Machine-learning estimates, not calculations

{"compound": "silicon", "system": "interstitial Mn atom paired with the Se_Si substitutional defect at nearest-neighbour distance", "method": "surrogate HSE06", "complex binding energy, Se_Si(0) + Mn_i(+1) → Se_Si–Mn_i(+1) [eV]": 1.14}
{"compound": "wurtzite GaN", "space_group": "P63mc", "system": "Ca on Ga's site next to Ge on Ga's site", "method": "estimated HSE06", "remark": "shallow levels aren't counted", "CBM-referenced depth of ε(+1/0) [eV]": 3.02}
{"compound": "monoclinic HfO2", "system": "interstitial Cu atom adjacent to a vacancy left by a missing Hf atom", "method": "ML-HSE06", "binding energy (positive if they attract) (Fermi level at the host's own trapped hole's level) [eV]": 0.73}
{"compound": "monoclinic ZrO2", "system": "nitrogen replacing an oxygen atom paired with interstitial chromium", "method": "ML-predicted HSE06", "charge-neutral pair binding energy [eV]": 3}
{"compound": "α-Al2O3", "system": "nearest-neighbour pair of the Li_Al substitutional defect and Ag on the Al sublattice", "method": "ML-HSE06", "remark": "shallow levels aren't counted", "-3/-4 thermodynamic level (from VBM) [eV]": 3.45}
{"compound": "GeO2", "space_group": "P42/mnm", "system": "interstitial Sb with charge +3, rutile", "method": "ML-r2SCAN", "activation energy for migration [eV]": 1.67}
{"compound": "4H-carborundum", "system": "complex formed by a Be-for-C substitution and a vanadium-for-Si substitution", "method": "ML-HSE06 hybrid DFT", "pairing energy ((Be_C–vanadium_Si)^0 formed from Be_C^- + vanadium_Si^+, > 0 is attractive) [eV]": 1.61}
{"compound": "diamond-cubic Ge", "space_group": "Fd-3m", "system": "F_Ge-In_Ge complex", "method": "ML-HSE06", "reaction energy gain for F_Ge(+3) + In_Ge(-1) → F_Ge–In_Ge(+2) [eV]": 1.85}
{"compound": "β-Ga2O3", "system": "As on Ga's site next to interstitial O", "method": "ML-predicted HSE06", "remark": "shallow levels aren't counted", "0/-2 charge-state transition energy above the VBM [eV]": 3.82}
{"compound": "alpha-quartz SiO2", "space_group": "P3221", "system": "As_O-C_Si complex", "method": "ML-HSE06", "remark": "shallow levels aren't counted", "+3/+2 thermodynamic level (from VBM) [eV]": 0.69}
{"compound": "SnO", "space_group": "P4/nmm", "system": "migration of interstitial iron, tetragonal, charge +1", "method": "ML-predicted r2SCAN", "migration energy [eV]": 0.52}
{"compound": "bixbyite In2O3", "system": "nearest-neighbour configuration of interstitial H and the Mo-on-In substitution", "method": "ML-HSE06", "remark": "shallow levels aren't counted", "+2/+1 charge-state transition energy above the VBM [eV]": 2.59}